Compound; Theory; Interface dipole [eV]
Nb3Au (100) (Pm-3n)/HfZrO4 (001) (P-1) [baddeleyite (001)]; ML-r²SCAN+rVV10; 0.14
LaP (100) (Fm-3m)/LaInO3 (100) (Pnma); ML-r²SCAN+rVV10; 0.08
Ba3P2O8 (0001) (R-3m)/Sb2Se3 (100) (Pnma); ML-r²SCAN+rVV10; -0.54
I4/m Nb5Se4(100) on P21/c La2Si2O7(011); ML-r²SCAN+rVV10; 1.82
NbN (100) (Fm-3m)/LuTaO4 (010) (P2/c); ML-r²SCAN+rVV10; -0.67
I41/amd CaCrO4(100) on P-62m CaAgAs(10-10); ML-r²SCAN+rVV10; 1.51
Sr2Nb5O9 (001) (P4/mmm)/GaAs (100) (F-43m); ML-r²SCAN+rVV10; -1.92
CaTiO3 (010) (Pnma)/InGaN2 (100) (Pmc21) [wurtzite (11-20)]; ML-r²SCAN+rVV10; 0.08